Surrogate-model predictions

Compound  Functional  Remark  Work of separation [J m-2]
Sr3As4(110)/KAuO2(010) interface  estimated r2SCAN+rVV10  -  0.52
ErMg(100)/ErAs(100) interface  estimated r2SCAN+rVV10  -  1.98
P-3m1 PtTe2(0001) on Fm-3m RbBr(110)  estimated r2SCAN+rVV10  this method failed a lab check: work of separation  0.23
SrAg5(10-10)/NdTe(100) interface  estimated r2SCAN+rVV10  -  1.1
ScS(100)/polar orthorhombic ZrO2(110) interface  estimated r2SCAN+rVV10  this method failed a lab check: work of separation  1.78
I41/a CaMoO4(001) on R-3c InF3(10-14)  estimated r2SCAN+rVV10  -  1.18
Al3Sc(111)/anti-anatase-structured Mo2N(001) interface  estimated r2SCAN+rVV10  this method has passed no lab check, and failed one on pairs that react  3.06
HfMo2(111)/Ta2GaC(0001) interface  estimated r2SCAN+rVV10  -  6.26